ML estimates for known or invented materials:

Calculations on the (101) surface of MgZrSc9S9N5 (P4bm) with ML-r2SCAN+D4 yield an ionisation energy of 5.34 eV.
With ML-r2SCAN+rVV10, we obtain for the (101) surface of K2MgCl4 (I4/mmm) a surface energy γ of 0.30 J m-2.
Calculations on TaN(110)/monolayer SnSe2 with ML-r2SCAN+rVV10 with HSE06 band edges (remark: this method failed a lab check) yield an electron Schottky barrier of 0.22 eV.
With ML-hybrid DFT (HSE06), we obtain for the (010) surface of K2PuCl5 (Pnma) (from the bulk band edges) an ionisation energy of 5.82 eV.
With ML-r2SCAN+rVV10, we obtain for amorphous Bi68W32 oxide (remark: a learned potential made the glass) a dens. of 7.73 g/cc.
Calculations on SiO2/HfO2 (amorphous, oxide dipole layer with U/Te = 75/25) with ML-DFT (r2SCAN) (remark: a learned potential made the glass; this method failed a lab check; the HfO2 is largely crystalline) yield a V_t shift of -0.391 V.
Calculations on the (310) surface of Mg14ZnO15 (I4/m) (from the bulk band edges) with ML-hybrid DFT (HSE06) yield an ionisation energy of 5.77 eV.
With ML-DFT (r2SCAN), we obtain for the (100) surface of Cs2WO3(SeO3) (Pnma) a surface energy γ of 0.21 J m-2.
With ML-DFT (PBEsol), we obtain for the (001) surface of Mn4BeC4 (I4/m) a workfunction of 4.66 eV.
Calculations on the (101) surface of Ca2GaSbO6 (I4/m) (from the bulk band edges) with ML-DFT (r2SCAN) yield an ionisation energy of 5.60 eV.
With ML-r2SCAN+U, we obtain for the (03-1) surface of Na3CaFeO4 (P-1) (from the bulk band edges) an ionisation energy of 3.86 eV.
Calculations on tetragonal SnO2(110) on a cubic InAs(110) substrate, coincidence cell 2 with ML-r2SCAN+rVV10 with HSE06 band edges yield a valence band lineup (SnO2 measured from InAs) of -2.72 eV.
Calculations on NiAlP (F-43m) with ML-DFT (r2SCAN) yield a formation enthalpy of -0.52 eV per atom.
With ML-hybrid DFT (HSE06), we obtain for a Mg dopant on a La site in lanthanum copper oxyselenide (LaCuOSe) (P4/nmm) (remark: further charges may be stable) a (-1/0) charge transition level above the VBM of 0.01 eV.
Calculations on CaCrGaN (Amm2) with ML-DFT (r2SCAN) yield an ω_p of 2.39 eV.
Calculations on wurtzite-stannite Cu2HgSiS4(110) with an orthorhombic ZrPtGe(001) overlayer with ML-r2SCAN+rVV10 (remark: this method failed a lab check) yield a work of interfacial separation of 1.48 J m-2.